Surrogate-model predictions for known or invented materials (not first-principles results)

RaLaF5 (C2/c, monoclinic)
functional: ML-HSE06
predicted energy band gap: 9.1 eV

La2Te3O12 (C2/c, monoclinic)
functional: ML-GW (G0W0@r2SCAN)
predicted energy band gap: 4.8 eV

TlPd2TiO5 (Cmmm, orthorhombic)
functional: ML-HSE06
predicted energy band gap: 0.0 eV

Li2PrAlS4 (I-42m, tetragonal)
functional: ML-HSE06
remark: 4f levels left out
predicted energy band gap: 3.0 eV